Task: estimate the ML-r2SCAN+rVV10 with HSE06 band edges result for Zr(0001)/BeO(10−10).
Answer: electron barrier 4.61 eV

Task: estimate the ML model of the study of adsorption in HSE06+D4 (starting from r2SCAN's structures) result for a (10-12)-oriented surface of Y3Mg2Ir3 (P63/mcm).
Answer: adsorption energy of CH3 by HSE06+D4 -0.05 eV

Q: What does ML-r2SCAN give for CaRhAgH6 (F-43m)?
A: The static dielectric constant is 12.8.

Task: estimate the ML-r2SCAN result for the neutral silver vacancy in Na2Tl5Ag3Sn2Hg2S14 (P21) (Ag-rich).
Answer: formation energy 1.15 eV

Task: estimate the ML-r2SCAN result for a (10-14)-oriented surface of Cd17Tl2 (R-3m).
Answer: adsorption energy of COOH by r2SCAN -0.47 eV

Q: What does ML-HSE06 with spin–orbit coupling give for the junction between Al0.875Ga0.125As0.625P0.375 and Al0.8125Ga0.1875As0.125P0.875 grown on GaAs(110) (remark: this method failed a lab check)?
A: The hole barrier from the first layer into the second is 0.14 eV.

Q: What does ML-r2SCAN give for ZnMgAsP (I212121)?
A: The static dielectric constant is 12.9.

Q: What does ML-r2SCAN give for a (100)-oriented surface of Ag2LaInSe4 (I-42m)?
A: The surface energy is 0.33 J/m².